Surrogate-model predictions

| Formula | Symmetry | Case | Method | Migration barrier [eV] |
|---|---|---|---|---|
| rutile GeO2 | P42/mnm | interstitial manganese (Mn_i) diffusion, q=+1 | ML-estimated HSE06 | 0.65 |